Values estimated by a neural network for materials that may not exist (not first-principles results)

When the R-3m RbHoS2(0001)/Fd-3m Ge(111) interface is calculated with ML-r2SCAN+rVV10, the minimum interfacial distance is 3.57 Å.
We ran ML-r2SCAN+rVV10 on the Fm-3m TiN(100)/R-3m Ca2PI(10-11) interface and found that its minimum interfacial distance is 2.62 Å.
We ran ML-r2SCAN+rVV10 on Pm-3m YbPd(111) on P63/mmc Co(0001) and found that its minimum interfacial distance is 2.55 Å.
When P63mc InN(10-10) on Pna21 SrP2(110) is calculated with ML-r2SCAN+rVV10, the minimum interfacial distance is 2.29 Å.
We ran ML-r2SCAN+rVV10 on the I41/amd TaBO4(100)/R-3m MgB9N(0001) interface and found that its minimum interfacial distance is 1.46 Å.
We ran ML-r2SCAN+rVV10 on the Pnma LaAsTe(001)/Fm-3m NaBr(110) interface, lattice match 3 and found that its minimum interfacial distance is 2.99 Å.
When Pmn21 WTe2(001) on P63/mmc MoSe2(0001) is calculated with ML-r2SCAN+rVV10, the minimum interfacial distance is 3.67 Å.
When the Pbam Ca2SnO4(010)/Fm-3m CaSe(100) interface is calculated with ML-r2SCAN+rVV10, the minimum interfacial distance is 2.28 Å.
When the Pm-3m RbCaF3(100)/P63mc CdS(10-10) interface is calculated with ML-r2SCAN+rVV10, the minimum interfacial distance is 2.27 Å.
When the Fm-3m Pt(100)/Pnma SrCO3(001) interface, lattice match 3 is calculated with ML-r2SCAN+rVV10, the minimum interfacial distance is 2.20 Å.
We ran ML-r2SCAN+rVV10 on the Fm-3m Pd(111)/C2/c SrGa4O7(100) interface and found that its minimum interfacial distance is 2.10 Å.
When the Fm-3m Ag(111)/P63/mmc Na3As(10-10) interface, lattice match 2 is calculated with ML-r2SCAN+rVV10, the minimum interfacial distance is 2.67 Å.